crystal  symmetry  functional  result
CaNi9O10  P-1  ML-r²SCAN+U and HSE06  electronic dielectric constant 4.82
KY6AgCl20  C2  ML-r2SCAN meta-GGA  electronic dielectric constant 2.87
Sr2CuHf2O7  P-421m  ML-r²SCAN and HSE06  electronic dielectric constant 3.86
Sr9Bi2Te6PtSe2  Pa-3  ML-r²SCAN and r²SCAN+rVV10  electronic dielectric constant 7.15
Cs6CdF8  R-3  ML-r2SCAN meta-GGA  electronic dielectric constant 2.32
B2MgIrO6  P21/c  ML-PBEsol+U  electronic dielectric constant 6.02
CuZnMnSnSe4  P212121  ML-r2SCAN meta-GGA  electronic dielectric permittivity ε_el (r2SCAN meta-GGA) 9.7
RaCa2O3  P-3m1  ML-r2SCAN meta-GGA  electronic dielectric permittivity ε_el (r2SCAN meta-GGA) 3.84
SrCr2O4  Pnma  ML-r²SCAN and r²SCAN+rVV10  electronic dielectric constant 5.03
Cs2Cd2O3  P21/m  ML-r2SCAN meta-GGA  electronic dielectric permittivity ε_el (r2SCAN meta-GGA) 4.17
HgCd7Si8As4P12  P1  ML-r²SCAN and r²SCAN+rVV10  electronic dielectric constant 10.2
Ba3CdO4  I4/mmm  ML-r2SCAN meta-GGA  electronic dielectric constant 4.43